{"compound": "β-(AlxGa1−x)2O3 (x = 0.625)/β-Al0.5In0.25Ga1.25O3 heterojunction on a (010) β-In0.25Ga1.75O3 substrate", "method": "an ML model of a dielectric-dependent hybrid+SOC", "remark": "this method failed a lab check", "conduction band offset of the second layer with respect to the first layer [eV]": -0.98}